## Ba0.5Sr0.5TiO3/SrSnO3 on SrTiO3(001)
an ML model of a dielectric-dependent hybrid + spin-orbit coupling results
remark: this method failed a lab check
valence band discontinuity ΔEv (positive if higher in Ba0.5Sr0.5TiO3): 1.1 eV

## BaSnO3/KTaO3 on KNbO3(001)
an ML model of a dielectric-dependent hybrid + spin-orbit coupling results
remark: this method failed a lab check
valence band discontinuity ΔEv (positive if higher in BaSnO3): -0.3 eV